Estimates, from a fitted model

# ML-estimated Debye θ [K]
NdB2SbRh2 (I4/mmm) 318
EuIn6Ni3S13 265
Gd12InPt7 178
Sn0.96Ge0.04 203
Ir2Rh15Se15 270
CuZnAsF 245
Ca2SbAg3O6 301
La13Ir3 (R-3c) 150